A fitted model's guesses for real and hypothetical materials.

SiO2-MgO-Y2O3 glass (molar ratio 82.1:12.6:5.3) / an ML model of a learned potential / mass density ρ_m: 2.54 g/cc
La0.55Ga0.38Ta0.07O1.14N0.29 glass / an ML model of a learned potential / mass density ρ_m: 5.76 g/cc
Te61S18Ga11Al10 glass / an ML model of a learned potential / mass density ρ_m: 4.93 g/cc
SiO2-Y2O3-Al2O3-Ta2O5 glass (molar ratio 55.1:21:13.8:10.1) / an ML model of a learned potential / mass density ρ_m: 4.14 g/cc
amorphous Si66Ta22Y12 oxide / an ML model of a learned potential / mass density ρ_m: 3.65 g/cc
amorphous Mg57Si37U6 oxynitride with 20% N / an ML model of a learned potential / mass density ρ_m: 3.08 g/cc
amorphous Te89Y11 oxide / an ML model of a learned potential / mass density ρ_m: 4.74 g/cc
Se47Te30Ge23 glass / an ML model of a learned potential / mass density ρ_m: 4.51 g/cc
amorphous As93Mg7 oxide / an ML model of a learned potential / mass density ρ_m: 3.50 g/cc
amorphous Se72Mg28 oxynitride with 8% N / an ML model of a learned potential / mass density ρ_m: 3.59 g/cc
S71Si29 glass / an ML model of a learned potential / mass density ρ_m: 1.79 g/cc
amorphous Mg51Sb42Sc7 oxide / an ML model of a learned potential / mass density ρ_m: 4.08 g/cc
Si0.56Al0.44O1.12N0.44 glass / an ML model of a learned potential / mass density ρ_m: 2.72 g/cc
amorphous Y60Si40 oxide / an ML model of a learned potential / mass density ρ_m: 4.19 g/cc
As40S33Si11Se10Ge6 glass / an ML model of a learned potential / mass density ρ_m: 3.21 g/cc
Si0.44Al0.32Ta0.15Y0.09O1.22N0.43 glass / an ML model of a learned potential / mass density ρ_m: 3.93 g/cc
Y0.57Si0.31Al0.12O1.06N0.39 glass / an ML model of a learned potential / mass density ρ_m: 4.33 g/cc
amorphous Al18Te82 / an ML model of a learned potential / mass density ρ_m: 5.28 g/cc
Te47Ge21Sb19Ga13 glass / an ML model of a learned potential / mass density ρ_m: 5.55 g/cc
Sb37Se34Ge16Te13 glass / an ML model of a learned potential / mass density ρ_m: 5.35 g/cc
Ga54As26Ge11Si9 glass / an ML model of a learned potential / mass density ρ_m: 4.72 g/cc
Bi52S35Te13 glass / an ML model of a learned potential / mass density ρ_m: 5.40 g/cc
Si0.76Al0.18Ti0.06O0.96N0.64 glass / an ML model of a learned potential / mass density ρ_m: 2.73 g/cc
Al2O3-SiO2-Sc2O3 glass (molar ratio 31:62.1:6.9) / an ML model of a learned potential / mass density ρ_m: 2.60 g/cc
Te94Si6 glass / an ML model of a learned potential / mass density ρ_m: 5.60 g/cc
amorphous Ge19S33Se48 / an ML model of a learned potential / mass density ρ_m: 3.28 g/cc
amorphous Si61Sc39 oxide / an ML model of a learned potential / mass density ρ_m: 2.73 g/cc
S36As32Sb18Ge14 glass / an ML model of a learned potential / mass density ρ_m: 4.09 g/cc
Si0.41Al0.41La0.18O1.24N0.31 glass / an ML model of a learned potential / mass density ρ_m: 3.57 g/cc
SiO2-La2O3 glass (molar ratio 72.6:27.4) / an ML model of a learned potential / mass density ρ_m: 4.21 g/cc
SiO2-La2O3-Al2O3 glass (molar ratio 70.1:17.5:12.3) / an ML model of a learned potential / mass density ρ_m: 3.55 g/cc
Se60Ge18Sb17As5 glass / an ML model of a learned potential / mass density ρ_m: 4.56 g/cc